compound  symmetry  method  phonon free energy at 600 K [meV atom⁻¹]
C2 Fe1 Hf1  P4_2/mmc, tetragonal  ML-r2SCAN  -37
Ca2SnGeP4  I-42m  ML-r2SCAN  -134
Ge1 La3 Li1 S7  P6_3, hexagonal  ML-r2SCAN  -131
Al1 O6 W1 Zn1  P4_2nm, tetragonal  ML-r2SCAN+U  -34
Ca2 Lu1 O6 Ta1  P2_1/c, monoclinic  ML-r2SCAN  -65
Sc2RhZn3  R-3m  ML-r2SCAN  -161
At6 Cs2 Po1  Fm-3m, cubic  ML-r2SCAN+rVV10  -310
ZnGa2GeO6  R3  ML-r2SCAN  -28
P2 Rb2 Zr1  Ibam, orthorhombic  ML-r2SCAN+rVV10  -199
Al1 Ga14 Li1 S2 Se28 Sn7  C2/m, monoclinic  ML-r2SCAN+rVV10  -186
LaHfTaO6  P-31c  ML-r2SCAN  -64
Ba3 Bi1 Se6 Y1  R-3c, rhombohedral  ML-r2SCAN+rVV10  -222
Fe1 Ge1 Y1  P-62m, hexagonal  ML-r2SCAN  -160
Na1 Se2 Ti1  R-3m, rhombohedral  ML-r2SCAN  -166
Bi1 O3 Zn1  P2_1/c, monoclinic  ML-r2SCAN  -89
Ge2 Pt2 Ti1 Y1  R-3m, rhombohedral  ML-r2SCAN  -173